Estimates, from a fitted model

Columns: ML-estimated highest phonon frequency [THz]; ML-estimated Debye characteristic temperature [kelvin]; ML-estimated thermal conductivity [W/(cm K)]
sodium potassium hydride (Na0.99K0.01H) = 16.3 485 0.063
Li2GaCuF7 = 20.9 440 0.0241
PtC2 = 38.6 385 0.51
manganese vanadium sulfide (MnV4S8) = 12.4 356 0.0279
Ca0.01Eu0.99O0.96 = 6.59 346 0.0265
TmGeCu = 6.73 338 0.080
niobium nitride (Nb3N) = 18.0 397 0.180
BeGeP2 = 18.1 554 0.56